Machine-learning estimates, not calculations

Within ML-r²SCAN+rVV10, the A15 W(100)/MnAs(10-11) interface is found to have a separation work of 3.6 J m⁻². Pm-3m YMg(100) on Fm-3m SrO(100) was studied in ML-r²SCAN+rVV10 (remark: this method failed a lab check: work of separation), where its separation work equals 1.6 J m⁻². the MoP(10-11)/HfB2(0001) interface was studied in ML-r²SCAN+rVV10, where its separation work equals 5 J m⁻². Within ML-r²SCAN+rVV10, the TiSe2(0001)/SiC(111)B (F-43m) interface (remark: this method failed a lab check: work of separation) is found to have a separation work of 0.9 J m⁻².